These calculated values have been blurred a little, so none is exact

Calculations on In incorporated on the Hf sublattice paired with Ba incorporated on the Hf sublattice (In_Hf–Ba_Hf) in monoclinic HfO2 with approximate HSE yield a binding energy Eb for (Ba_Hf–In_Hf) (q = -3) from Ba_Hf (q = -2) + In_Hf (q = -1) (energy released on pairing) of -0.02 eV.